Output of a DFT surrogate for real and hypothetical materials (not simulated directly)

Formula; Functional; Remark; Hole barrier from the first layer into the second [eV]
β-Ga1.75In0.25O3/β-In0.5Al0.5GaO3 heterostructure grown on β-Al1.25In0.5Ga0.25O3(−201); an ML model of a dielectric-dependent hybrid with spin–orbit coupling; this method failed a lab check; -0.27